Neural-network predictions for real and hypothetical materials:

Calculations on BiGaCr2Te6 [P21/m] with ML-r²SCAN yield a distance to the next valence band of its spin of 0.06 eV. With ML-r2SCAN+U+rVV10, we obtain for RuH₂I₃ [P6₃/mmc, hexagonal] a distance to the next valence band of its spin of 0.01 eV. With ML-r²SCAN, we obtain for ZrPuK₂O₆ [Cm, monoclinic] a distance to the next valence band of its spin of 0.69 eV. With ML-r²SCAN, we obtain for PuFr₄O₅ [I4, tetragonal] a distance to the next valence band of its spin of 0.81 eV. Calculations on Ca2NiWO6 [P21/c] with ML-r2SCAN+U yield a distance to the next valence band of its spin of 0.00 eV. With ML-r2SCAN+U, we obtain for La2PbMoO6 [R-3] a distance to the next valence band of its spin of 0.21 eV. With ML-r2SCAN+U, we obtain for Fe₂Ca₂RbF₁₁ [I4/mmm, tetragonal] a distance to the next valence band of its spin of 0.00 eV. With ML-r2SCAN+U, we obtain for VSc₂BaO₅ [Immm, orthorhombic] a distance to the next valence band of its spin of 0.10 eV. Calculations on MgCo₃As₄O₁₄ [P2₁/c, monoclinic] with ML-r2SCAN+U yield a distance to the next valence band of its spin of 0.00 eV. With ML-r²SCAN, we obtain for GdLu(AsO4)2 [I-4m2] a distance to the next valence band of its spin of 0.02 eV. With ML-r2SCAN+U, we obtain for TiMn₂Ra₃O₉ [C2/m, monoclinic] a distance to the next valence band of its spin of 0.01 eV. Calculations on CeFrSe₂ [R3̄m, rhombohedral] with ML-r2SCAN+rVV10 yield a distance to the next valence band of its spin of 1.55 eV. Calculations on MnY₂Se₄ [Fd3̄m, cubic] with ML-r2SCAN+rVV10 yield a distance to the next valence band of its spin of 0.01 eV. Calculations on NaCu₂Se₂O₁₀H₂ [C2/m, monoclinic] with ML-r²SCAN yield a distance to the next valence band of its spin of 0.14 eV. Calculations on Ge₂NpO₄ [Pbam, orthorhombic] with ML-r²SCAN yield a distance to the next valence band of its spin of 0.01 eV. With ML-r²SCAN, we obtain for TlCoF7 [Pnma] a distance to the next valence band of its spin of 0.00 eV.